# Machine-learning estimates for known or invented materials (not first-principles results)

Compound & Method & Remark & Young modulus [GPa] \\
\hline
amorphous Si73Mg11La11Na5 oxide & ML-r2SCAN+rVV10 & a learned potential made the glass & 69 \\
amorphous In53Mo26Zn15Sn6 oxide & ML-r2SCAN+rVV10 & a learned potential made the glass & 87 \\
amorphous Zn50In26Si24 oxide & ML-r2SCAN+rVV10 & a learned potential made the glass & 90 \\
amorphous Fe$_{73}$Ta$_{15}$B$_{7}$C$_{5}$ (at.%) & ML-r²SCAN & a learned potential made the glass; the modulus is about 15% above a fully relaxed glass's & 156 \\